Estimated by a model fitted to DFT

{"formula": "c-silicon", "case": "complex formed by a substitutional oxygen atom and an interstitial beryllium atom", "xc": "surrogate HSE06", "binding energy of the complex for neutral defects (energy cost of separating the pair) [eV]": 1.9}
{"formula": "α-quartz silica", "sg": "P3_221", "case": "complex formed by nitrogen incorporated on the oxygen sublattice and an interstitial copper atom", "xc": "surrogate HSE06", "binding energy of the complex for N_O[1-] + Cu_i[1-] -> (N_O-Cu_i)[2-] (energy cost of separating the pair) [eV]": -0.25}